compound & space group & method & predicted minimum direct band gap [eV] \\
\hline
Bi24Cr3Rb3H6IBr4 & P-1 & ML-HSE06 & 0.98 \\